Surrogate-model predictions

Formula; Symmetry; System; Method; Remark; Result
alpha-aluminum oxide; R-3c; N-K pair (N_{O}–K_{Al}); ML-HSE06; -; E_bind (positive = bound) for n-type limit, EF = Ec -1.48 eV
α-quartz silica; -; Zn-Mg pair (Zn_{Si}–Mg_{Si}); estimated HSE06; shallow levels aren't counted; (−2/−3) thermodynamic transition level below the conduction band edge 3.27 eV
monoclinic hafnia; -; Li-In pair (Li_{Hf}–In_{Hf}); estimated HSE06; -; E_bind (positive = bound) for (In_{Hf}–Li_{Hf})′′ from In_{Hf}′ + Li_{Hf}′ 0.28 eV
3C-silicon carbide; -; diffusion of interstitial Ca, +2 charge state; ML-predicted HSE06; -; migration barrier 2.31 eV
diamond cubic Si; Fd-3m; Ag on Si's site next to Pd on Si's site; ML-HSE06; -; E_bind (positive = bound) for n-type limit, EF = Ec 1.44 eV